Machine-learning estimates for possibly hypothetical materials:

Calculations on amorphous 93.6SiO2–6.4Y2O3 (mol%) with ML-r2SCAN meta-GGA (remark: a learned potential made the glass) yield a form. energy of -3.0 eV/atom.
Calculations on amorphous As oxynitride with 17% N with ML-r2SCAN meta-GGA (remark: a learned potential made the glass) yield a form. energy of -1.5 eV/atom.
With ML-r2SCAN+D3, we obtain for amorphous Ge22As5Te52Se21 (remark: a learned potential made the glass) a form. energy of 0.0 eV/atom.
Calculations on amorphous Al88Sr12 oxynitride with 13% N with ML-r2SCAN meta-GGA (remark: a learned potential made the glass) yield a form. energy of -2.9 eV/atom.
With ML-r2SCAN meta-GGA, we obtain for amorphous Al63Sb37 oxynitride with 14% N (remark: a learned potential made the glass) a form. energy of -2.3 eV/atom.
With ML-r2SCAN meta-GGA, we obtain for amorphous 93SiO2–7Y2O3 (mol%) (remark: a learned potential made the glass) a form. energy of -3.0 eV/atom.
With ML-r2SCAN+D3, we obtain for amorphous Ge34As9Si7Se20S30 (remark: a learned potential made the glass) a form. energy of -0.2 eV/atom.
Calculations on amorphous As28Si58Se14 with ML-r2SCAN+D3 (remark: a learned potential made the glass) yield a form. energy of -0.2 eV/atom.